Q: What does ML-r²SCAN give for a neutral nitrogen vacancy (VN) in AgNTe2 (Cmmm) (N-rich)?
A: The ΔE_f is 1.37 eV.

Task: estimate the ML-r2SCAN+rVV10 result for monolayer WSe2 on Pt3Sn(111).
Answer: energy per unit area to separate the interface into unrelaxed slabs 0.79 J m⁻²